Approximate values: calculated results with some random noise added.

Turning to monolayer BiOCl on a NiSi2(111) electrode, the approximate r2SCAN+rVV10 energy per unit area to separate the interface into unrelaxed slabs amounts to about 0.6 J m⁻².
For reference, the approximate r2SCAN (VASP, relaxed) segregation energy relative to the bulk for P for Ge in the film (site 6, with 7 Ti and 1 Ge as neighbours) at a contact of amorphous Ti0.50Ge0.50 on Ge, sample 1 is about -1.86 eV.
Based on approximate dielectric-dependent hybrid + spin-orbit coupling, the conduction band offset of the second layer with respect to the first layer for the junction between β-Ga2O3 and β-AlIn0.25Ga0.75O3, pseudomorphic on β-Ga2O3(−201) is estimated at about 0.6 eV.
The conduction band offset of the top layer with respect to the bottom layer that approximate r2SCAN+rVV10 with HSE06 band edges assigns to 1L-MgBr2/1L-MoS2 is 2.2 eV.
[approximate PBE0] The E(0/-) - E_VBM for V(Ca)–La(Ca) in cubic CaF2 is 1.8 eV.
If approximate r2SCAN (VASP, on a learned potential's structure, coarse mesh) is used for a Σ13(510) grain boundary in Mo with substitutional S at the loose site, the resulting grain boundary segregation energy per defect is -1.0 eV.
The conduction band offset of the second layer with respect to the first layer obtained with approximate HSE06 + spin-orbit coupling for the junction between In0.0625Al0.625Ga0.3125As0.8125P0.1875 and In0.125Al0.0625Ga0.8125As, pseudomorphic on GaAs(001) is -0.38 eV.
Turning to the rhombohedral YOF(0001)/rhombohedral CsICl2(01-12) heterojunction, the approximate r2SCAN+rVV10 with HSE06 band edges valence band offset of the film with respect to the substrate amounts to -0.85 eV.
